Surrogate-model predictions

At the ML-estimated r2SCAN+rVV10 level, a film of monoclinic Pt3Si(10-1) on tetragonal Sm2O2Te(103) (remark: this method failed a lab check: work of separation) shows a work of separation per unit area of 1.53 J/m^2.
According to ML-estimated r2SCAN+rVV10, a film of 1T-PtTe2(0001) on tetragonal Hf2Ge(112) has a work of separation per unit area of 2.02 J/m^2.
At the ML-estimated r2SCAN+rVV10 level, a film of rhombohedral CaCN2(01-12) on tetragonal Sr2TiO4(001) shows a work of separation per unit area of 0.55 J/m^2.
According to ML-estimated r2SCAN+rVV10, I4/mcm CoSn2(100) on Pnma PdSi(101) has a work of separation per unit area of 1.69 J/m^2.
At the ML-estimated r2SCAN+rVV10 level, a film of cubic AuZn(110) on tetragonal MoSi2(110) shows a work of separation per unit area of 2.59 J/m^2.
According to ML-estimated r2SCAN+rVV10, a film of α-Ti2Se(100) on tetragonal Ta5Si3(110) has a work of separation per unit area of 3.43 J/m^2.
At the ML-estimated r2SCAN+rVV10 level, a film of tetragonal TaP(001) on body-centered tetragonal In(110) shows a work of separation per unit area of 3.35 J/m^2.
According to ML-estimated r2SCAN+rVV10, the monazite-structured LaPO4(001)–Na(110) interface (remark: this method failed a lab check: a work of adhesion's change between two substrates) has an interface separation energy of 0.65 J/m^2.